We used a machine-learned model to estimate what the named method would give for every value below; these are not calculations or measurements. Some random noise has been added.

The table lists the ML-predicted r²SCAN+rVV10 relaxed separation work for the TiN(001)-on-V$_2$C(110) interface carrying 1.1e15 atoms/cm² of carbon (remark: this method has passed no lab check, and failed one on pairs that react) as 1.59 J/m2.
ML-predicted r2SCAN meta-GGA relaxed interfacial work of separation for Al(111) bonded to N-terminated Ti$_3$AlN(001) with 8.9e14 atoms/cm² of carbon in between (remark: not checked against measurements): 1.2 J/m2.
With ML-predicted HSE06 hybrid DFT, the binding energy E_b for neutral pair from neutral constituents (> 0 is attractive) for substitutional selenium adjacent to a nitrogen interstitial in germanium is 1.8 eV.
With ML-predicted r2SCAN meta-GGA, the relaxed work of separation (impurity left on the energetically preferred surface) for a film of CuZn(110) on Mg-terminated KMgF$_3$(001) with 3.2 atoms/nm² of boron at the interface (remark: not checked against measurements) is 0.31 J/m2.
With the ML-predicted r2SCAN meta-GGA functional, the work of separation after relaxation for Zn(0001) on NbB(111) with 7.3e14 atoms/cm² of carbon between them (remark: not checked against measurements) works out to about 1.2 J/m2.
The bulk-to-interface transfer energy (dopant energy at the best interface site minus that in the semiconductor) obtained with ML-predicted r2SCAN meta-GGA for selenium occupying one Si site at the Ga (α-gallium)/Si(110) interface (remark: an idealized interface) is -2.0 eV.
For the binding energy (positive if they attract) (between neutral defects) of a titanium–aluminum defect pair (Ti_i–Al_i) in GaSb (gallium antimonide), ML-predicted HSE06 hybrid DFT yields 1.28 eV.
For indium on the Ge sublattice sitting between the Sn (white tin) film and the Ge(100) surface (remark: an idealized interface), ML-predicted r2SCAN meta-GGA gives the interface segregation energy (referenced to the dopant inside the semiconductor, negative if the best interface site attracts it) as -0.4 eV.
With exchange and correlation described by ML-predicted HSE06 hybrid DFT, the binding energy of the complex (positive = bound) for neutral pair from neutral constituents for an oxygen-site vacancy adjacent to a tungsten interstitial defect in red copper oxide (Pn-3m) is 1.1 eV.
The ML-predicted r²SCAN+rVV10 functional places the separation energy per unit area (after relaxation, impurity kept on the side that minimizes the energy) for Rh(111) deposited over fluorine at an areal density of 4.5 nm^-2 on TiN(001) (remark: this method has passed no lab check, and failed one on pairs that react) at about 0.7 J/m2.
Applied to Cd on Si's site next to interstitial F in zinc-blende SiGe (F-43m, an ordered alloy), ML-predicted HSE06 hybrid DFT gives the binding energy (positive if they attract) (between neutral defects) as about 0.72 eV.
Note that the ML-predicted HSE06 hybrid DFT binding energy E$_{b}$ for neutral defects (positive = bound) for a pair made of La at the Ge position and Cu at an interstitial site in α-quartz germanium oxide is about 4.8 eV.
The ML-predicted r²SCAN+rVV10 functional places the relaxed film-substrate work of separation for the Au(001)-on-CaMoO$_4$(001) interface carrying 9.2 atoms of sulfur per square nanometre (remark: this method failed a lab check: a work of adhesion's change between two substrates) at 0.3 J/m2.
Applied to the Sb_Si substitutional defect at the buried interface of Nb$_2$Se-covered Si(100) (remark: an idealized interface), ML-predicted r2SCAN meta-GGA gives the minimum segregation energy (interface minus semiconductor interior, at the most favourable site) as about -1.5 eV.
For the interface segregation energy (lowest-energy interface site minus semiconductor bulk site) of an interface between WNi$_4$ and Ge(111) containing bismuth occupying one Ge site (remark: an idealized interface), ML-predicted r2SCAN meta-GGA yields -1.2 eV.
Note on silicon substituting for Se directly beside substitutional oxygen on the Se site in 1L WSe$_2$ (remark: all defects neutral): pairwise binding energy with ML-predicted HSE06 hybrid DFT is about 0.2 eV.
Note on the defect in Si made by adding a single copper interstitial to a cluster of three Sb substituted next to a vacancy (remark: all defects neutral): interstitial trapping energy with ML-predicted HSE06 hybrid DFT is 2.62 eV.
